compound  symmetry  theory  ionic dielectric constant
Sn₂CoZnO₆  R3  ML-r2SCAN+U and HSE06  8.3